formula	symmetry	system	functional	remark	result
amorphous Hf75Al14La11 oxynitride with 44% N	-	-	ML-r2SCAN with HSE06's shift	a learned potential made the glass; this method failed a lab check	predicted Tauc gap 3.44 eV
Fe7In12(101) surface	No. 2	-	ML-r2SCAN	-	WF 4.14 eV
SnTi2O6	No. 229	Ti_Sn + Sn_Ti antisite pair, charge: 0	ML-r2SCAN	-	defect formation energy E_form of a closely spaced antisite pair -0.22 eV
Ba4Sb3PRh4F4	No. 123	-	ML-r2SCAN	-	bare plasma frequency ωpl 2.68 eV
La2O3	P42/mnm	-	ML-r2SCAN+rVV10	-	enthalpy of formation -3.69 eV atom⁻¹
Tl3CeF8	I4/mmm	-	ML-r2SCAN+U	-	effective mass of electrons 27.1 m_e
YTe	No. 164	-	ML-r2SCAN+D4	-	enthalpy of formation -1.52 eV atom⁻¹
ZnGeS2	No. 26	-	ML-r2SCAN, without spin-orbit coupling, over all directions	-	effective mass of electrons 0.43 m_e
AlSn3Sb3	No. 194	-	ML-r2SCAN+rVV10	-	predicted band gap 0.00 eV
Sr6As3P	No. 14	O_P defect	ML-r2SCAN with HSE06 band edges	further charges may be stable	charge-state transition level (+/0) referenced to the VBM 1.34 eV
MgS0.875Te0.125/In0.3125Ga0.6875P heterojunction (substrate: InAs(001))	-	-	ML-HSE06 with spin–orbit coupling	this method failed a lab check	CBO (second layer − the first layer) -0.79 eV
ZrNb2Pd9	No. 139	-	ML-r2SCAN	-	bulk modulus B0 202 GPa
TlAgZrS3	No. 63	calculated at 300 K	ML-r2SCAN	-	isotopically pure κph 1.01 W/(m K)
SrZnO2(100) [Pnma] on a BaCu2S2(001) [Pnma] substrate	-	-	ML-r2SCAN+rVV10 with HSE06 band edges	-	VBO (film − the substrate) -1.55 eV
glassy Si–C (23 at.% Si and 77 at.% C, 2.376 g/cm3)	-	-	ML-r2SCAN+rVV10	a learned potential made the glass	Young's modulus 213 GPa
bilayer SbI3	-	-	ML-r2SCAN+rVV10	this method failed a lab check	work of separation 0.192 J/m2
K3HgPbCl7	Cmmm	-	ML-r2SCAN and r2SCAN+rVV10	-	static relative permittivity 9.6
NaGeNbO5	No. 14	-	ML-r2SCAN	without LO-TO splitting	highest Γ-point phonon frequency 961 1/cm
Ir(111) on YPO4(100) (zircon structure)	-	-	ML-r2SCAN+rVV10 with HSE06 band edges	-	Schottky barrier to the conduction band 4.24 eV
CrYO2	No. 227	-	ML-r2SCAN	-	predicted band gap 0.00 eV
Au impurity in Cu at T = 900 K	-	-	ML-r2SCAN	-	grain boundary segregation free energy -0.32 eV
glassy Ba0.48B0.3Si0.22O1.37	-	-	ML-r2SCAN with HSE06's shift	a learned potential made the glass; this method failed a lab check	predicted Tauc gap 5.75 eV
SrSe(100) [Fm-3m] on a SnO2(110) [P4_2/mnm] substrate	-	-	ML-r2SCAN+rVV10 with HSE06 band edges	-	VBO (film − the substrate) 2.56 eV
LiCu4Zn	No. 2	-	ML-r2SCAN	-	enthalpy of formation -0.05 eV atom⁻¹